## La3AlCrS7 [P21]
ML-DFT (r2SCAN) results
ε_inf: 6.61

## cubic Ba₂ScAsO₆ [No. 225]
ML-HSE06 with spin-orbit coupling where it matters, over all directions results
conduction-band effective mass: 0.55 m0

## Y2Ge2O7 [P-62m], (10-10) surface
ML-DFT (r2SCAN) results
specific surface energy: 1.09 J/m2

## cubic Fe [No. 223], isolated Ag solute atom
ML-DFT (r2SCAN) results
heat of solution ΔH_sol from the pure element: 1.65 eV

## Y3VO6 [R-3], V migration by the vacancy mechanism, charge: 3, path: the easiest
ML-r2SCAN on a learned potential's paths results
diffusion barrier: 2.05 eV

## tetragonal BeGeSb₂ [No. 122]
ML-r2SCAN, quasi-harmonic to first order results
r²SCAN orientation-averaged coefficient of linear thermal expansion at 300 K: 6.6 ppm/°C

## orthorhombic FeCo₆Al₃ [No. 59], (001) surface plane
ML-DFT (r2SCAN) results
electron work function: 4.65 eV

## orthorhombic BiSb₃O₆ [No. 62]
ML-r2SCANh results
remark: without LO-TO splitting
highest optical phonon frequency at Γ: 735 cm⁻¹

## Ta2Pd3S8 [Pbam], Pd vacancy
ML-r2SCAN with HSE06 band edges results
remark: further charges may be stable
(-1/0) defect level above the top of the valence band: 0.78 eV

## Ba₀.₅Sr₀.₅Zr₀.₂₅Sn₀.₇₅O₃/SrZrₓSn₁₋ₓO₃ (x = 0.5) heterostructure, coherently strained to (001)-oriented SrTiO₃
an ML model of a dielectric-dependent hybrid with spin–orbit coupling results
remark: this method failed a lab check
Ev(Ba₀.₅Sr₀.₅Zr₀.₂₅Sn₀.₇₅O₃) - Ev(SrZr₀.₅Sn₀.₅O₃): 0.06 eV

## monoclinic Hf₄Rh₂In₅ [No. 10], (101) surface plane
ML-DFT (r2SCAN) results
electron work function: 4.32 eV

## 73.9Y₂O₃–26.1TiO₂ glass (mol%)
ML-r2SCAN with HSE06's shift results
remark: a learned potential made the glass; this method failed a lab check
estimated Tauc-plot optical bandgap: 4.60 eV

## cubic ZrC(100)/P-AuBr(001) Schottky contact
ML-r2SCAN+rVV10 with HSE06 band edges results
remark: this method failed a lab check
Schottky barrier Φn: 1.01 eV

## amorphous In51Mg27Ga20Zn2 oxide
ML-r2SCAN+rVV10 results
remark: a learned potential made the glass
energy of formation: -2.07 eV/atom

## Ge₃₀Si₁₇Se₃₄Te₁₉ glass
ML-hybrid DFT (HSE06) results
remark: a learned potential made the glass
estimated band gap excluding tail states: 1.79 eV

## AlGaAs₂ covered by amorphous B₀.₆Al₀.₄O₁.₅
ML-r2SCAN with hybrid band edges results
remark: a learned potential made the glass; this method failed a lab check
Ec(B₀.₆Al₀.₄O₁.₅) - Ec(AlGaAs₂): 2.59 eV